- monoclinic InHf₂Te₄ (P2/m, #10), vacancy-mediated Te self-diffusion, path: the easiest: ML-r2SCAN+rVV10 on a learned potential's paths migration barrier 1.23 eV
- P4/mmm NbRu(101) on I4/mcm BaTe2(112): ML-r2SCAN+rVV10 with HSE06 band edges (remark: this method failed a lab check) electron barrier 0.61 eV
- (001) monoclinic H₃LaF₆ surface (P2₁/c, #14): ML-DFT-r2SCAN ionization potential 9.63 eV
- orthorhombic FeAsTe (Pbca, #61): ML-r2SCAN+rVV10 (remark: without LO-TO splitting) highest zone-center phonon 307 cm-1
- diamond (100) contacted by ScB₁₂: ML-DFT-r2SCAN interface energy 2.90 J/m²
- tetragonal Zr₂FeIr₂Pd (I4̄, #82): ML-DFT-r2SCAN plasma frequency 2.71 eV
- amorphous Ga₀.₈₃Zr₀.₁₁Si₀.₀₆O₁.₅₈: ML-r2SCAN with HSE06's shift (remark: a learned potential made the glass; this method failed a lab check) estimated Tauc gap 3.95 eV
- amorphous Si75B16Co9 oxynitride with 10% N: ML-r2SCAN+rVV10 (remark: a learned potential made the glass) density 2.40 g/cm³
- tetragonal Ca₂Ru₇O₁₆ (P4̄b2, #117): ML-DFT-r2SCAN electron effective mass 3.0 m_e
- GaSe (0001) [P6₃/mmc]/SiO₂ (101̄1) [P3₂21], coincidence cell 2: ML-r2SCAN+rVV10 (remark: this method failed a lab check) work of separation 0.58 J/m²
- CdPdSiTe2 (Cmc21): ML-DFT-r2SCAN formation energy -0.28 eV/atom
- amorphous 81.8Ta₂O₅–18.2BaO (mol%): ML-r2SCAN+rVV10 (remark: a learned potential made the glass) formation energy -3.09 eV/atom
- RaBaAlNbO6 (F-43m): ML-DFT-r2SCAN electronic permittivity 4.64
- ML ZrNCl supported on Cu₃Au (111): ML-r2SCAN+rVV10 with HSE06 band edges (remark: this method failed a lab check) electron barrier 0.23 eV
- Y2Mg3In3AsP6 (P21/c): ML-DFT-HSE06 estimated band gap 1.45 eV
- tetragonal Ga₂GeTe (I4̄2d, #122), Ge antisite on the Ga site (Ge_Ga), in the growth that favours it most: ML-r2SCAN+rVV10 with HSE06 band edges (remark: further charges may be stable) formation energy with Fermi level in mid gap 1.02 eV
- tetragonal CsBr₂Cl₄ (I4̄2d, #122): ML-r2SCAN+rVV10 estimated band gap 0.34 eV
- ScAlCO (011̄2) [R3̄m]/ScAl₃N₄ (010) [Cm] [wurtzite (11-20)]: ML-r2SCAN+rVV10 with HSE06 band edges valence offset (film less substrate) 2.74 eV
- N-terminated diamond (100) contacted by Ir₂Si: ML-r2SCAN with HSE06 band edges (remark: this method failed a lab check) electron barrier 3.28 eV
- Au₃Cu on a-Al₂O₃: ML-DFT-r2SCAN (remark: a learned potential made the glass) unrelaxed work of separation 0.66 J/m²
- trigonal Sr₄La₈Sn₁₂Ru₃Rh₁₁ (P3̄c1, #165), Rh–Ru antisite pair, charge: 0: ML-DFT-r2SCAN energy to exchange two nearby atoms -0.05 eV
- rhombohedral Ca₆Ru₂RhPt (R3, #146): ML-DFT-r2SCAN shear modulus 19.7 GPa
- triclinic MgTi₈O₁₆ (P1̄, #2): ML-r2SCAN+U shear modulus 76 GPa
- cubic BaZrO₃ (Pm3̄m, #221), N-for-O substitution (N_O), in the growth that favours it most: ML-r2SCAN with HSE06 band edges (remark: further charges may be stable) formation energy with Fermi level in mid gap 1.46 eV
- rhombohedral CsBe₂MoF₈ (R3̄, #148): ML-r2SCAN+U hole mass 30.1 m_e
- orthorhombic Ba₄P₂O (Cmce, #64): ML-r2SCAN+rVV10 formation energy -1.72 eV/atom
- hexagonal LaCeH₂S₂ (P6̄m2, #187): ML-DFT-r2SCAN electron effective mass 1.12 m_e
- Sr2Cu2ThS5 (Cm), Sn on Sr's site, in the growth that favours it most: ML-r2SCAN+rVV10 with HSE06 band edges (remark: further charges may be stable) formation energy with Fermi level in mid gap 0.53 eV
- hexagonal YCuO₂ (P6₃/mmc, #194): ML-DFT-r2SCAN electronic permittivity by r2SCAN 4.60
- tetragonal Zn₂GaVN₄ (I4̄, #82), Ga antisite on the Zn site (Ga_Zn): ML-DFT-HSE06 (remark: further charges may be stable) transition level above valence band (+1/0) 2.53 eV
- tetragonal Gd₂O₂Te (P4̄2c, #112): ML-DFT-r2SCAN formation energy -3.22 eV/atom
- monoclinic Ba₂ScUS₆ (P2₁/c, #14): ML-r2SCAN+rVV10 bulk modulus 65 GPa